A fitted model's guesses for possibly hypothetical materials (not first-principles results)

| crystal | symmetry | method | surface energy per unit area [J/m2] |
|---|---|---|---|
| orthorhombic Os₃Ru₇C₃(130) | Cmc2₁, no. 36 | ML-r²SCAN | 3.03 |
| cubic Sr₂RhTaO₆(111) | Fm-3m, no. 225 | ML-r²SCAN | 1.84 |